Estimated by a model fitted to DFT

estimated r2SCAN+rVV10 predicts that ScGe(010) with a Ti2O3(11-20) overlayer has an interface separation energy of 1.47 J/m^2. estimated r2SCAN+rVV10 predicts that rhombohedral Ga2O3(0001) with a Th(100) overlayer (remark: this method failed a lab check: work of separation) has an interface separation energy of 2.54 J/m^2. estimated r2SCAN+rVV10 gives Bi(0001) with a LaH2(110) overlayer an interface separation energy of 1.02 J/m^2. estimated r2SCAN+rVV10 predicts that LaMg(110) with a Tm(10-10) overlayer has an interface separation energy of 1.83 J/m^2. estimated r2SCAN+rVV10 predicts that P63/mmc WB2(0001) on R-3m Ba2NF(10-14) (remark: this method failed a lab check: work of separation) has an interface separation energy of 2 J/m^2. estimated r2SCAN+rVV10 predicts that Gd2BiO2(001) with a VB2(10-12) overlayer has an interface separation energy of 2.74 J/m^2. estimated r2SCAN+rVV10 gives Pm-3m ScPd3(110) on Pmn21 WTe2(001) an interface separation energy of 1.46 J/m^2. estimated r2SCAN+rVV10 gives KCuO2(110) with an Al(110) overlayer (remark: this method failed a lab check: work of separation) an interface separation energy of 1.11 J/m^2.